Estimates, from a fitted model

Each compound, then its ML-estimated maximum zone-centre phonon frequency [cm^-1]
Sr(NH₃)₂Cl₂: 2700
IrI₃: 190
Lu₈O₃: 330
Li₂Cu(MoO₄)₂: 930
B2O4Pb: 1400
ScTe₃Er: 210
CoGa₂H₂Se₅: 1200
K₂NaYCl₆ (No. 225): 290
CrAg3BrO4: 800
Dy₁.₄Pr₀.₆Be₂SiO₇: 1000
SbMnPO (No. 129): 620
H₂C₄BrClO₃: 3200
MnNa₂Br₄Cl₈: 380
LuNi₂SbO₆: 720
Ti(NiO₂)₂: 740
Sr₀.₇₅Ca₀.₂₅ZnF₄: 500
NbFeP2: 440
LiAg₃: 260
Nb₃Co₀.₈₀₅Mn₀.₂S₆: 420
P2Pt0.95Hf0.05O7: 1200
BaGe₂(LaS₄)₂ (No. 62): 420